Within ML-r²SCAN+rVV10 with HSE06 band edges, a HfSiS contact to single-layer GaTe (remark: this method failed a lab check) is found to have a Schottky barrier to the conduction band of 1.14 eV.
monolayer GeS on ZrN(100) was studied in ML-r²SCAN+rVV10 with HSE06 band edges (remark: this method failed a lab check), where its Schottky barrier to the conduction band equals 0.38 eV.
a PtTe2 contact to single-layer SnSe2 was studied in ML-r²SCAN+rVV10 with HSE06 band edges (remark: this method failed a lab check), where its Schottky barrier to the conduction band equals 0.15 eV.
an As (0001) contact to single-layer GaS was studied in ML-r²SCAN+rVV10 with HSE06 band edges (remark: this method failed a lab check), where its Schottky barrier to the conduction band equals 0.76 eV.
a RuAl (110) contact to single-layer HfS2 was studied in ML-r²SCAN+rVV10 with HSE06 band edges (remark: this method failed a lab check), where its Schottky barrier to the conduction band equals 0.46 eV.
an Ag (111) contact to single-layer Bi2Se3 was studied in ML-r²SCAN+rVV10 with HSE06 band edges (remark: this method failed a lab check), where its Schottky barrier to the conduction band equals -0.89 eV.
a Td-MoTe2 contact to single-layer WSi2N4 was studied in ML-r²SCAN+rVV10 with HSE06 band edges (remark: this method failed a lab check), where its Schottky barrier to the conduction band equals 1.68 eV.
a Cu (100) contact to single-layer SnO was studied in ML-r²SCAN+rVV10 with HSE06 band edges (remark: this method failed a lab check), where its Schottky barrier to the conduction band equals 1.59 eV.
a Mg (10-10) contact to single-layer GaTe was studied in ML-r²SCAN+rVV10 with HSE06 band edges (remark: this method failed a lab check), where its Schottky barrier to the conduction band equals 0.38 eV.
Within ML-r²SCAN+rVV10 with HSE06 band edges, a Pt (111) contact to single-layer PbI2 (remark: this method failed a lab check) is found to have a Schottky barrier to the conduction band of 0.59 eV.
monolayer MoSSe (S side down) on As(01-12) was studied in ML-r²SCAN+rVV10 with HSE06 band edges (remark: this method failed a lab check), where its Schottky barrier to the conduction band equals 0.28 eV.
monolayer MoSi2N4 on PtTe was studied in ML-r²SCAN+rVV10 with HSE06 band edges (remark: this method failed a lab check), where its Schottky barrier to the conduction band equals 1.08 eV.
a TaN (110) contact to single-layer arsenene was studied in ML-r²SCAN+rVV10 with HSE06 band edges (remark: this method failed a lab check), where its Schottky barrier to the conduction band equals 0.92 eV.
monolayer TiS3 on Ru(0001) was studied in ML-r²SCAN+rVV10 with HSE06 band edges (remark: this method failed a lab check), where its Schottky barrier to the conduction band equals 0.09 eV.
Within ML-r²SCAN+rVV10 with HSE06 band edges, a Hf (10-10) contact to single-layer h-BN (remark: this method failed a lab check) is found to have a Schottky barrier to the conduction band of 1.85 eV.
Within ML-r²SCAN+rVV10 with HSE06 band edges, a Ni (100) contact to single-layer Bi2Te3 (remark: this method failed a lab check) is found to have a Schottky barrier to the conduction band of -0.61 eV.
Within ML-r²SCAN+rVV10 with HSE06 band edges, a TiSe2 contact to single-layer WSi2N4 (remark: this method failed a lab check) is found to have a Schottky barrier to the conduction band of 2.32 eV.
Within ML-r²SCAN+rVV10 with HSE06 band edges, monolayer GeS on Bi(0001) (remark: this method failed a lab check) is found to have a Schottky barrier to the conduction band of 1.06 eV.
a Ru (0001) contact to single-layer α-In2Se3 (tetrahedral In down) was studied in ML-r²SCAN+rVV10 with HSE06 band edges (remark: this method failed a lab check), where its Schottky barrier to the conduction band equals 0.15 eV.
a Re (0001) contact to single-layer PdS2 was studied in ML-r²SCAN+rVV10 with HSE06 band edges (remark: this method failed a lab check), where its Schottky barrier to the conduction band equals 0.92 eV.
a Pt (111) contact to single-layer InSe was studied in ML-r²SCAN+rVV10 with HSE06 band edges (remark: this method failed a lab check), where its Schottky barrier to the conduction band equals 0.65 eV.
a Ti2CCl2 contact to single-layer ZrNCl was studied in ML-r²SCAN+rVV10 with HSE06 band edges (remark: this method failed a lab check), where its Schottky barrier to the conduction band equals 0.27 eV.
Within ML-r²SCAN+rVV10 with HSE06 band edges, a ZrSiTe contact to single-layer PtSe2 (remark: this method failed a lab check) is found to have a Schottky barrier to the conduction band of 0.95 eV.
a Fe (110) contact to single-layer SnS2 was studied in ML-r²SCAN+rVV10 with HSE06 band edges (remark: this method failed a lab check), where its Schottky barrier to the conduction band equals 0.78 eV.